Estimates, from a fitted model

# ML-estimated formation enthalpy [eV/atom]; ML-estimated melting point [K]
Ni$_{3}$Se$_{4}$O$_{10}$I$_{2}$ -0.90 988
CdBi$_{12}$Cl$_{9}$I$_{5}$Se$_{12}$ -0.57 823
NiH$_{4}$Br$_{2}$O$_{2}$ -0.94 585
Hg3Bi2Cl12 -0.89 556
YBr$_{4}$ -1.85 731
Tc$_{2}$Sb$_{3}$ -0.12 1478
Lu3B5O12 -3.25 1835
CaOHBr -2.22 979
HoSb0.95N0.05 -1.23 2352
Ni2PtIn -0.25 1429
Hg17Br2 -0.12 395
Ti$_{2}$CrO$_{6}$ -2.91 1966
GeC 0.12 2030
DyH$_{3}$ -0.63 1400
FeIn2O4 -1.79 1983
H$_{2}$O$_{3}$ -0.22 225
LiCaF3 -3.82 1180
Pt$_{8}$ReHo$_{6}$AlSc -1.09 1943
PdRbH$_{3}$F$_{6}$ -1.94 511
ReKSe$_{4}$ -0.55 868
OsC$_{4}$S$_{4}$ 0.24 686
F3InNd2OS2 -3.04 1601
RuIrNi$_{2}$ 0.02 1787
AlCa$_{4}$Ge$_{4}$O$_{4}$F$_{19}$ -3.28 1125